compound; space group; case; theory; remark; result
FeGa2Al6; I4/mmm; (001) surface; an ML model of the study of adsorption in HSE06 (starting from r2SCAN's structures); -; energy of hydrogen adsorption with the Heyd–Scuseria–Ernzerhof (HSE06) functional -0.04 eV
hexagonal Sc5B3; P6_3/mcm; neutral B vacancy defect (VB), B-rich growth conditions; ML-DFT (r2SCAN); -; formation enthalpy 0.92 eV
orthorhombic Ti6IrSi5; Cmmm; -; ML-DFT (r2SCAN); -; ΔH_f -0.77 eV per atom
Ti3Ba–HfSiO4 interface; -; -; ML-DFT (r2SCAN); a learned potential made the glass; W_sep (unrelaxed) 2.25 J/m²
orthorhombic SnS; Cmcm; -; ML-HSE06, on the structure from rev-vdW-DF2; -; electronic contribution to the relative permittivity at the HSE06 level 14.1
monoclinic Rb2KEuF6; P2_1/c; -; ML-hybrid DFT (HSE06); -; predicted band gap E_g 5.21 eV
CsKPb2Cl6; Amm2; Cs on Cl's site; ML-r2SCAN+rVV10 with HSE06 band edges; further charges may be stable; charge-state transition level (0/1-) referenced to the VBM 2.49 eV
Ca3Au3Zn8; C2/m; -; ML-DFT (r2SCAN); -; predicted band gap E_g 0.00 eV
orthorhombic TiPdTl(301); Pnma; -; ML-DFT (PBEsol); -; WF 4.16 eV
TaNbO5; P21/c; interstitial H; ML-DD-RSH-CAM; further charges may be stable; charge-state transition level (1+/0) referenced to the VBM 4.66 eV
orthorhombic AuVO4; Imma; calculated at 300 K; ML-r2SCAN+U; -; phonon thermal conductivity of the isotopically pure crystal 6.9 W/(m K)
monoclinic Y6SnAs2S3; C2/m; neutral S vacancy defect (VS), S-rich growth conditions; ML-DFT (r2SCAN); -; formation enthalpy 4.97 eV
amorphous Sb60Ge8Te20Se12; -; -; ML-r2SCAN+rVV10; a learned potential made the glass; formation energy per atom (E_form) 0.05 eV per atom
Ir6Sn5Bi; P-62m; (11-21) surface; ML-DFT (r2SCAN); -; γ_surf 1.39 J/m²
trigonal BaAl(PO4)2; P-3m1; -; ML-DFT (r2SCAN); -; predicted band gap E_g 0.00 eV
tetragonal SrLiTeF(100); P4/nmm; from the bulk band edges; ML-hybrid DFT (HSE06); -; valence band maximum below the vacuum level 4.69 eV